Estimates for ideal, clean interfaces

ML-r2SCAN+rVV10 gives cubic HoTl(100) on top of C15 YRh2(111) a work of separation of 3.5 J/m². ML-r2SCAN+rVV10 gives oP10-CrB4(100) on top of M'-GdTaO4(001) (remark: this method failed a lab check: work of separation) a work of separation of 2.09 J/m².